Machine-learning estimates, not calculations

1. HfO2 (Pca21), N on O's site next to interstitial Co: surrogate hybrid DFT (HSE06) (remark: shallow levels aren't counted) transition level above valence band (+1/0) 3.16 eV